ML-r2SCAN meta-GGA gives hexagonal Nb₃Mo₂Ge₃C in P6₃/mcm a ΔE_f of -0.40 eV atom⁻¹.
ML-r2SCAN meta-GGA gives the tetragonal TlBa₂YCu₂O₇ (103) surface in P4/mmm a VBM depth below vacuum of 4.55 eV.
ML-r2SCAN+rVV10 with HSE06 band edges predicts that Hf (101̄0)/ML GaTe (remark: this method failed a lab check) has an n-type SBH of 1.20 eV.
ML-r2SCAN meta-GGA predicts that Au5Sn on 6H-SiC(0001) has an interface energy of 1.15 J m-2.